Estimates, from a fitted model

As for Ba2Nb0.2Sb0.8O4, its ML-estimated fundamental band gap is 3.0 eV.

As for B8CuO16Y2, its ML-estimated fundamental band gap is 3.0 eV.

As for BaIr4In2Ge4, its ML-estimated fundamental band gap is 0.24 eV.

As for ClIn3S8Sr4, its ML-estimated fundamental band gap is 2.7 eV.

As for Te0.89Se0.11, its ML-estimated fundamental band gap is 0.44 eV.

As for Rb3Sb1.83Bi0.17Br9 (space group P321), its ML-estimated fundamental band gap is 2.8 eV.

As for AsMg, its ML-estimated fundamental band gap is 1.3 eV.

As for Cd0.5Mg0.4S0.6Se0.5, its ML-estimated fundamental band gap is 2.3 eV.